Machine-learning estimates, not calculations

tetragonal TiO2 (I4_1/amd), cobalt diffusing interstitially, anatase, doubly positive | estimated DFT (r2SCAN) | migration barrier: 0.79 eV
monoclinic ZrO2 (P2_1/c), cobalt diffusing interstitially, monoclinic, triply positive | ML-DFT (r2SCAN) | migration barrier: 3.37 eV
rhombohedral LaAlO3 (R-3c), iron diffusing interstitially, rhombohedral, net charge 0 | ML-predicted DFT (r2SCAN) | migration barrier: 1.28 eV
cubic Y2O3 (Ia-3), silicon diffusing interstitially, bixbyite, doubly positive | surrogate DFT (r2SCAN) | migration barrier: 1.51 eV